Predictions of a model fitted to DFT for materials that may not exist.

amorphous Hf-Ti-Ge-O (cation ratio Hf:Ti:Ge = 63:29:8) by ML-r2SCAN (remark: a learned potential made the glass) -> static dielectric constant ε_0 20.1
amorphous zinc gallium germanium oxide (Zn0.62Ga0.2Ge0.18O1.28) by ML-r2SCAN (remark: a learned potential made the glass) -> static dielectric constant ε_0 11.6
amorphous Si-Al-Ca-O (cation ratio Si:Al:Ca = 83:9:8) by ML-r2SCAN (remark: a learned potential made the glass) -> static dielectric constant ε_0 4.72
amorphous Se-P (4 at.% P, balance Se) by ML-r2SCAN (remark: a learned potential made the glass) -> static dielectric constant ε_0 8.3
amorphous tantalum zirconium germanium oxide (Ta0.74Zr0.2Ge0.06O2.37) by ML-r2SCAN (remark: a learned potential made the glass) -> static dielectric constant ε_0 18.6
amorphous Ge-Se-Te-In (26 at.% Se, 21 at.% Te and 4 at.% In, balance Ge) by ML-r2SCAN (remark: a learned potential made the glass) -> static dielectric constant ε_0 26.9
amorphous Ge27Se38S35 by ML-r2SCAN (remark: a learned potential made the glass) -> static dielectric constant ε_0 6.51
amorphous zinc gallium lanthanum oxide (Zn0.69Ga0.22La0.09O1.155) by ML-r2SCAN (remark: a learned potential made the glass) -> static dielectric constant ε_0 13.8
amorphous Zn55Bi45 oxide by ML-r2SCAN (remark: a learned potential made the glass) -> static dielectric constant ε_0 19.7
amorphous Y-H-N (27 at.% H and 21 at.% N, balance Y, 1.903 g/cc) by ML-r2SCAN (remark: a learned potential made the glass) -> static dielectric constant ε_0 14.7
amorphous Si oxynitride with 47% N by ML-r2SCAN (remark: a learned potential made the glass) -> static dielectric constant ε_0 6.01
amorphous silicon zirconium yttrium oxide (Si0.58Zr0.33Y0.09O1.955) by ML-r2SCAN (remark: a learned potential made the glass) -> static dielectric constant ε_0 9.1
amorphous Ge-Te-Ag (40 at.% Te and 14 at.% Ag, balance Ge) by ML-r2SCAN (remark: a learned potential made the glass) -> static dielectric constant ε_0 31.6
amorphous Si-P-La-Al-O (cation ratio Si:P:La:Al = 77:9:9:5) by ML-r2SCAN (remark: a learned potential made the glass) -> static dielectric constant ε_0 5.25
amorphous C76La24 oxide by ML-r2SCAN (remark: a learned potential made the glass) -> static dielectric constant ε_0 9.3
amorphous zirconium silicon titanium lanthanum oxide (Zr0.67Si0.13Ti0.1La0.1O1.95) by ML-r2SCAN (remark: a learned potential made the glass) -> static dielectric constant ε_0 20.9